Surrogate-model predictions

compound & method & remark & ideal work of separation [J m⁻²] \\
\hline
Fm-3m KBr(100) on Fm-3m CrN(100) & surrogate r2SCAN+rVV10 & - & 0.45 \\
I4/mcm Hf2Si(001) on Cc Cu2GeSe3(010) & surrogate r2SCAN+rVV10 & this method failed a lab check: work of separation & 3.22 \\
P-6m2 ZrTe(10-10) on C2/c Li3TaO4(001) & surrogate r2SCAN+rVV10 & this method failed a lab check: work of separation & 0.33 \\
Fm-3m ZrO2(111) on I4/mmm Ca4P2O(001) & surrogate r2SCAN+rVV10 & - & 0.84 \\
Pt(111) on TaC(001) (rock salt structure) & surrogate r2SCAN+rVV10 & this method has passed no lab check, and failed one on pairs that react & 3.41 \\
Fm-3m Cu(110) on I-4 Ni3P(110) & surrogate r2SCAN+rVV10 & - & 2.91 \\
Ca(001) deposited on KCl(001) & surrogate r2SCAN+rVV10 & this method failed a lab check: a work of adhesion's change between two substrates & 0.22 \\
P3121 BeF2(01-11) on Pm-3m RbCaF3(100) & surrogate r2SCAN+rVV10 & - & 1.25 \\
P42/nmc HfO2(100) on P-3m1 SnS2(0001) & surrogate r2SCAN+rVV10 & - & 0.48 \\
Fm-3m TbTe(100) on P4/mmm CoPt(001) & surrogate r2SCAN+rVV10 & - & 2.7 \\
Cmcm ZrSi2(001) on R-3m RbTmS2(10-14) & surrogate r2SCAN+rVV10 & this method failed a lab check: work of separation & 0.88 \\
Pm-3m TiRe(100) on Pnma PdGe(101) & surrogate r2SCAN+rVV10 & - & 3.9 \\
Fm-3m Ni(111) on I4/mmm Gd2BiO2(101) & surrogate r2SCAN+rVV10 & - & 1.89 \\
P6_3/mmc Dy(0001) on R-3m KSmS2(10-14) & surrogate r2SCAN+rVV10 & this method failed a lab check: work of separation & 1.24 \\
Cmcm V2B3(111) on P6/mmm LaCu2(10-10) & surrogate r2SCAN+rVV10 & - & 3.1 \\
Im-3m Ta(100) on Cmcm CaPtO3(001) & surrogate r2SCAN+rVV10 & this method failed a lab check: work of separation & 4.81 \\